Estimates for ideal, clean interfaces

With surrogate r2SCAN+rVV10, we obtain for a film of orthorhombic AlTaO4(010) on orthorhombic ThSe2(100) an interfacial work of separation of 0.36 J m⁻².

Calculations on a film of rhombohedral CsICl2(01-12) on monoclinic Al2Ge2O7(11-1) with surrogate r2SCAN+rVV10 yield an interfacial work of separation of 0.39 J m⁻².

Calculations on a film of orthorhombic Pd2B(110) on hexagonal ScB2(0001) with surrogate r2SCAN+rVV10 yield an interfacial work of separation of 3.42 J m⁻².

Calculations on P4/mmm CuAu(001) on P63/mmc Be(0001) with surrogate r2SCAN+rVV10 yield an interfacial work of separation of 3.51 J m⁻².

Calculations on a film of cubic LaSb(100) on β-BiF3(010) with surrogate r2SCAN+rVV10 (remark: this method failed a lab check: work of separation) yield an interfacial work of separation of 0.82 J m⁻².

With surrogate r2SCAN+rVV10, we obtain for Pm-3m BaMoO3(100) on F-43m InSb(100) (remark: this method failed a lab check: work of separation) an interfacial work of separation of 0.95 J m⁻².

Calculations on a film of B2 NdHg(111) on trigonal IrGe4(0001) with surrogate r2SCAN+rVV10 yield an interfacial work of separation of 2.51 J m⁻².

With surrogate r2SCAN+rVV10, we obtain for a film of rhombohedral Ga2O3(01-12) on tetragonal RbAlF4(001) an interfacial work of separation of 0.29 J m⁻².

With surrogate r2SCAN+rVV10, we obtain for a film of wurtzite CuI(10-10) on tetragonal Ba2PbO4(112) an interfacial work of separation of 0.66 J m⁻².

With surrogate r2SCAN+rVV10, we obtain for a film of hexagonal PdTe(10-11) on hexagonal CdS(10-10) (remark: this method failed a lab check: work of separation) an interfacial work of separation of 0.73 J m⁻².

With surrogate r2SCAN+rVV10, we obtain for R-3m Bi2Se3(0001) on P21/m HfS3(001) an interfacial work of separation of 0.27 J m⁻².

With surrogate r2SCAN+rVV10, we obtain for a film of trigonal ZrTe2(0001) on cubic YB6(111) an interfacial work of separation of 0.47 J m⁻².